We used a machine-learned model to estimate what the named method would give for every value below; these are not calculations or measurements. Some random noise has been added.

For a system consisting of a monovacancy with one N substituted in its first shell in Ge (Fd-3m) after capturing interstitial Zn, the estimated HSE06 trapping energy (energy released when the neutral cluster binds one more neutral interstitial) is 4.3 eV.
Modelling substitutional Ga on the Ge site directly beside interstitial Al in SiGe (F-43m) with estimated HSE06, one finds that the neutral-state binding energy is 1.8 eV.
According to estimated HSE06, the defect-defect binding energy for the nearest-neighbour configuration of Mo occupying one Si site and interstitial Ru in Si (Fd-3m) (remark: all defects neutral) equals about 1.9 eV.
Density functional theory with estimated HSE06 puts the trap binding energy (last interstitial only, all species neutral, positive if trapped) for interstitial Fe trapped by the As4V cluster in Ge at 3.0 eV.
The estimated HSE06 data give the binding energy (cost of moving the two defects far apart, all species neutral) for the Bi_Ge substitutional defect paired with S occupying one Ge site at nearest-neighbour distance in SiGe, ordered as zinc blende (the real alloy is random) as 0.06 eV.
If estimated HSE06 is used for the Fe interstitial bound to a complex of one vacancy and two Bi on adjoining lattice sites in germanium, the resulting attachment energy (one extra neutral interstitial joining a neutral cluster, positive if bound) is 1.9 eV.
[estimated HSE06] The sequential binding energy (energy with which the preformed neutral cluster holds one further neutral interstitial) for one Ru atom in an interstitial position attached to a vacancy with two S on neighbouring lattice sites in Ge (Fd-3m) is about 2.4 eV.
Q: What is the estimated HSE06 interstitial detachment energy (cost of moving the added interstitial far from the cluster, all species neutral) for the Sb2V complex in germanium with an extra Pd atom between lattice sites attached? A: 1.9 eV.
